A fitted model's guesses for materials that may not exist (not calculations).

Compound; Theory; Remark; Young's modulus [GPa]
amorphous silicon aluminum titanium boron oxide (Al/(Si+Al+Ti+B) = 0.28, Ti/(Si+Al+Ti+B) = 0.07, B/(Si+Al+Ti+B) = 0.04); ML-r2SCAN+rVV10; a learned potential made the glass; 74
amorphous indium silicon lutetium tin oxide (Si/(In+Si+Lu+Sn) = 0.21, Lu/(In+Si+Lu+Sn) = 0.21, Sn/(In+Si+Lu+Sn) = 0.07); ML-r2SCAN+rVV10; a learned potential made the glass; 101
amorphous ITZO (Zn:In:Sn = 38:35:27); ML-r2SCAN+rVV10; a learned potential made the glass; 109
amorphous Al59Ti41 oxynitride with 47% N; ML-r2SCAN+rVV10; a learned potential made the glass; 171